ML-r2SCAN meta-GGA gives Y$_{2}$RuNi$_{2}$ in P4/mmm, No. 123 a ħω_p of 3.57 eV.
ML-r2SCAN meta-GGA predicts that HfP in P6$_{3}$/mmc, No. 194 has a plasma energy ħω_p (r2SCAN) of 3.19 eV.